Estimated by a model fitted to DFT

ML-estimated r²SCAN+rVV10 run on F-43m BeTe(110) on Fd-3m ZnAl2O4(110) finished: work of separation = 1.6 J/m²
ML-estimated r²SCAN+rVV10 run on Pm-3m Ni3Si(111) on P42/mnm SnO2(101) (remark: this method failed a lab check: work of separation) finished: work of separation = 2.1 J/m²
ML-estimated r²SCAN+rVV10 run on Al(110) (Fm3̄m)/ScPd₃(111) (Pm3̄m) interface finished: work of separation = 3.1 J/m²
ML-estimated r²SCAN+rVV10 run on InP(100) (F4̄3m)/FeAs₂(101) (Pnnm) interface finished: work of separation = 2 J/m²
ML-estimated r²SCAN+rVV10 run on V(110) on Ga2O3(11−20) (corundum structure) (remark: this method failed a lab check: a work of adhesion's change between two substrates) finished: work of separation = 4.2 J/m²
ML-estimated r²SCAN+rVV10 run on R-3m PdCoO2(01-12) on Fm-3m Ni(111) finished: work of separation = 2.7 J/m²
ML-estimated r²SCAN+rVV10 run on TaC(100) (Fm3̄m)/HfB₁₂(100) (Fm3̄m) interface finished: work of separation = 3.2 J/m²
ML-estimated r²SCAN+rVV10 run on GaP(100) (F4̄3m)/InGa₃N₄(010) (Cm) [wurtzite (11-20)] interface finished: work of separation = 1.8 J/m²